Calculated results with some random noise added

approximate HSE run on HfZrO4 (HZO) (#7), carbon–carbon defect pair (C_O–C_O), long-range-ordered alloy (remark: the host may rearrange around C_O–C_O(+8); C_O–C_O(+8) may not be converged; the host may rearrange around C_O(+4); a level of C_O–C_O may be missing) finished: binding energy (positive if bound) for C_O^{+4} + C_O^{+4} ⇌ (C_O-C_O)^{+8} = -1.11 eV
approximate HSE run on m-hafnium dioxide, vacancy–silicon defect pair (V_O–Si_Hf) (remark: some electrons of Si_Hf–v_O(-4) may be the host's own; some electrons of Si_Hf(-2) may be the host's own) finished: binding energy (positive if bound) for Si_Hf^{-2} + V_O^{-2} ⇌ (Si_Hf-V_O)^{-4} = 1.11 eV
approximate HSE run on zinc-blende CdTe (F-43m), Ag on Cd's site next to Ga on Cd's site finished: binding energy (positive if bound) for neutral defects = 1.86 eV
approximate HSE run on zircon-type hafnium orthosilicate, silicon–oxygen divacancy (V_Si–V_O) (remark: v_O–v_Si can rearrange into a lower defect; v_Si(0) can rearrange into a lower defect; v_Si can rearrange into a lower defect) finished: binding energy (positive if bound) for neutral defects = 6.2 eV